Learned estimates of DFT results for materials that may not exist.

orthorhombic Rb2Ga4Hg2Te8Se5 [No. 19] | ML-r2SCAN+rVV10 | effective mass (holes) 1.5 m_e
monoclinic Sc2Co2SbP [No. 6] | ML-r²SCAN | effective mass (holes) 0.8 m_e
orthorhombic RbLiFeTe2 [No. 67] | ML-r²SCAN | effective mass (holes) 4 m_e
rhombohedral BiSeCl9 [No. 166] | ML-r2SCAN+rVV10 | effective mass (holes) 4 m_e
monoclinic Ca5O2As2 [No. 12] | ML-r²SCAN | effective mass (holes) 0.7 m_e
C14H19N3 [P21] | ML-r2SCAN+rVV10 | effective mass (holes) 9 m_e
monoclinic Li4SiBi2O7 [No. 5] | ML-r²SCAN | effective mass (holes) 2.0 m_e
triclinic C9H8Cl2O6 [No. 2] | ML-r2SCAN+rVV10 | effective mass (holes) 8 m_e
La9AlGe3S21 [R3] | ML-r²SCAN | effective mass (holes) 2.1 m_e
K2WBr4F2 [C2/m] | ML-r2SCAN+U+rVV10 | effective mass (holes) 5 m_e
cubic CsYbCl3 [No. 221] | ML-r2SCAN+rVV10 | effective mass (holes) 29 m_e
CsSrPuO4 [I4mm] | ML-r²SCAN | effective mass (holes) 4 m_e